## PbTiO₃/K₀.₅Ag₀.₅Ta₀.₇₅Sb₀.₂₅O₃ interface (substrate: LaAl₀.₂₅Sc₀.₇₅O₃(001))
an ML model of a dielectric-dependent hybrid with spin–orbit coupling results
remark: this method failed a lab check
valence band offset ΔE_v (positive if lower in K₀.₅Ag₀.₅Ta₀.₇₅Sb₀.₂₅O₃): 1.12 eV

## SrHf0.75Ti0.25O3/Ba0.5Sr0.5Zr0.75Sn0.25O3 on SrTi0.25Ge0.75O3(001)
an ML model of a dielectric-dependent hybrid with spin–orbit coupling results
remark: this method failed a lab check
valence band offset ΔE_v (positive if lower in Ba₀.₅Sr₀.₅Zr₀.₇₅Sn₀.₂₅O₃): 0.25 eV

## BiScO₃/SrZrₓHf₁₋ₓO₃ (x = 0.5) interface (substrate: LaScO₃(001))
an ML model of a dielectric-dependent hybrid with spin–orbit coupling results
remark: this method failed a lab check
valence band offset ΔE_v (positive if lower in SrZr₀.₅Hf₀.₅O₃): 1.25 eV

## PbTiO₃/Ba₀.₅Ca₀.₅Hf₀.₇₅Ge₀.₂₅O₃ interface (substrate: SrSnO₃(001))
an ML model of a dielectric-dependent hybrid with spin–orbit coupling results
remark: this method failed a lab check
valence band offset ΔE_v (positive if lower in Ba₀.₅Ca₀.₅Hf₀.₇₅Ge₀.₂₅O₃): 1.53 eV

## β-Al0.5In0.25Ga1.25O3/β-AlGaO3 on β-Al0.25Ga1.75O3(010)
an ML model of a dielectric-dependent hybrid with spin–orbit coupling results
remark: this method failed a lab check
valence band offset ΔE_v (positive if lower in β-AlGaO₃): 0.12 eV

## β-Al₀.₇₅In₀.₅Ga₀.₇₅O₃/β-AlInₓGa₁₋ₓO₃ (x = 0.25) interface (substrate: β-Ga₂O₃(001))
an ML model of a dielectric-dependent hybrid with spin–orbit coupling results
remark: this method failed a lab check
valence band offset ΔE_v (positive if lower in β-AlIn₀.₂₅Ga₀.₇₅O₃): 0.25 eV

## NaTa0.25Sb0.75O3/PbTiO3 on Ba0.5Pb0.5TiO3(001)
an ML model of a dielectric-dependent hybrid with spin–orbit coupling results
remark: this method failed a lab check
valence band offset ΔE_v (positive if lower in PbTiO₃): -1.71 eV

## BaHfₓSn₁₋ₓO₃ (x = 0.25)/LaₓBi₁₋ₓYO₃ (x = 0.5) interface (substrate: Sr₀.₅Ca₀.₅ZrO₃(001))
an ML model of a dielectric-dependent hybrid with spin–orbit coupling results
remark: this method failed a lab check
valence band offset ΔE_v (positive if lower in La₀.₅Bi₀.₅YO₃): -1.68 eV

## β-AlGaO₃/β-(AlₓGa₁₋ₓ)₂O₃ (x = 0.75) interface (substrate: β-In₀.₂₅Ga₁.₇₅O₃(010))
an ML model of a dielectric-dependent hybrid with spin–orbit coupling results
remark: this method failed a lab check
valence band offset ΔE_v (positive if lower in β-Al₁.₅Ga₀.₅O₃): 0.14 eV

## β-Al0.5Ga1.5O3/β-Al0.5In0.25Ga1.25O3 on β-In0.25Ga1.75O3(001)
an ML model of a dielectric-dependent hybrid with spin–orbit coupling results
remark: this method failed a lab check
valence band offset ΔE_v (positive if lower in β-Al₀.₅In₀.₂₅Ga₁.₂₅O₃): 0.00 eV

## β-(AlₓIn₁₋ₓ)₂O₃ (x = 0.75)/β-AlₓIn₁₋ₓGaO₃ (x = 0.5) interface (substrate: β-Ga₂O₃(2̄01))
an ML model of a dielectric-dependent hybrid with spin–orbit coupling results
remark: this method failed a lab check
valence band offset ΔE_v (positive if lower in β-Al₀.₅In₀.₅GaO₃): -0.47 eV

## BaSnO₃/LaScO₃ interface (substrate: SrHf₀.₇₅Ti₀.₂₅O₃(001))
an ML model of a dielectric-dependent hybrid with spin–orbit coupling results
remark: this method failed a lab check
valence band offset ΔE_v (positive if lower in LaScO₃): -0.65 eV

## LaScₓY₁₋ₓO₃ (x = 0.5)/SrZrₓTi₁₋ₓO₃ (x = 0.25) interface (substrate: SrSnO₃(001))
an ML model of a dielectric-dependent hybrid with spin–orbit coupling results
remark: this method failed a lab check
valence band offset ΔE_v (positive if lower in SrZr₀.₂₅Ti₀.₇₅O₃): -0.16 eV

## KNbO3/YAlO3 on LaGaO3(001)
an ML model of a dielectric-dependent hybrid with spin–orbit coupling results
remark: this method failed a lab check
valence band offset ΔE_v (positive if lower in YAlO₃): 0.25 eV

## AgTaO₃/LaGaO₃ interface (substrate: SrTiO₃(001))
an ML model of a dielectric-dependent hybrid with spin–orbit coupling results
remark: this method failed a lab check
valence band offset ΔE_v (positive if lower in LaGaO₃): 0.76 eV

## β-Ga2O3/β-Al0.25Ga1.75O3 on β-Al1.25In0.25Ga0.5O3(001)
an ML model of a dielectric-dependent hybrid with spin–orbit coupling results
remark: this method failed a lab check
valence band offset ΔE_v (positive if lower in β-Al₀.₂₅Ga₁.₇₅O₃): 0.00 eV

## Ba0.5Sr0.5Zr0.5Sn0.5O3/Ba0.5Pb0.5Zr0.5Hf0.5O3 on Ba0.5Pb0.5Zr0.5Hf0.5O3(001)
an ML model of a dielectric-dependent hybrid with spin–orbit coupling results
remark: this method failed a lab check
valence band offset ΔE_v (positive if lower in Ba₀.₅Pb₀.₅Zr₀.₅Hf₀.₅O₃): -0.91 eV

## β-Al₁.₂₅In₀.₂₅Ga₀.₅O₃/β-(AlₓGa₁₋ₓ)₂O₃ (x = 0.625) interface (substrate: β-Al₀.₂₅Ga₁.₇₅O₃(010))
an ML model of a dielectric-dependent hybrid with spin–orbit coupling results
remark: this method failed a lab check
valence band offset ΔE_v (positive if lower in β-Al₁.₂₅Ga₀.₇₅O₃): -0.08 eV

## AgTaO₃/CaₓPb₁₋ₓSnO₃ (x = 0.5) interface (substrate: LSAT(001))
an ML model of a dielectric-dependent hybrid with spin–orbit coupling results
remark: this method failed a lab check
valence band offset ΔE_v (positive if lower in Ca₀.₅Pb₀.₅SnO₃): -0.23 eV

## PbTiO3/YAlO3 on LaGaO3(001)
an ML model of a dielectric-dependent hybrid with spin–orbit coupling results
remark: this method failed a lab check
valence band offset ΔE_v (positive if lower in YAlO₃): 1.39 eV

## KTaO₃/LaLuO₃ interface (substrate: PbSnO₃(001))
an ML model of a dielectric-dependent hybrid with spin–orbit coupling results
remark: this method failed a lab check
valence band offset ΔE_v (positive if lower in LaLuO₃): -0.27 eV

## Ba0.5Sr0.5TiO3/PbTiO3 on SrTiO3(001)
an ML model of a dielectric-dependent hybrid with spin–orbit coupling results
remark: this method failed a lab check
valence band offset ΔE_v (positive if lower in PbTiO₃): -0.90 eV

## LaGaO₃/PbZrₓTi₁₋ₓO₃ (x = 0.5) interface (substrate: Sr₀.₅Pb₀.₅SnO₃(001))
an ML model of a dielectric-dependent hybrid with spin–orbit coupling results
remark: this method failed a lab check
valence band offset ΔE_v (positive if lower in PbZr₀.₅Ti₀.₅O₃): -0.90 eV

## Ca₀.₅Pb₀.₅Hf₀.₂₅Sn₀.₇₅O₃/KTaO₃ interface (substrate: SrZr₀.₅Ti₀.₅O₃(001))
an ML model of a dielectric-dependent hybrid with spin–orbit coupling results
remark: this method failed a lab check
valence band offset ΔE_v (positive if lower in KTaO₃): 0.75 eV